Rough figures, taken from calculations and perturbed at random

* 4H-silicon carbide, (B_Si–O_i) defect complex: approximate hybrid DFT (HSE06) (remark: B_Si–O_i(+1) can rearrange into a lower defect; B_Si–O_i can rearrange into a lower defect) charge-state transition level (+/0) under the CBM 2.94 eV
* wurtzite GaN (P63mc), As on N's site next to a vacancy of N: approximate hybrid DFT (HSE06) charge-state transition level (3+/+) under the CBM 2.77 eV
* α-quartz silica, (B_Si–Na_i) defect complex: approximate hybrid DFT (HSE06) (remark: the host may rearrange around B_Si–Na_i(-2); some electrons of B_Si–Na_i(-2) may be the host's own) charge-state transition level (0/2−) under the CBM -0.03 eV
* A-lanthanum oxide, C_O defect: approximate hybrid DFT (HSE06) charge-state transition level (−/2−) under the CBM 1.71 eV
* HfO2 (Pca21), Ti on Hf's site next to interstitial H: approximate hybrid DFT (HSE06) charge-state transition level (2−/3−) under the CBM 0.72 eV